ML-r2SCAN+rVV10 predicts that SrPb2O3 [Pnma] has a directionally averaged lattice thermal conductivity κl at 300 K for a monoisotopic composition (Peierls–Boltzmann equation, r2SCAN) of 3.4 W/(m K).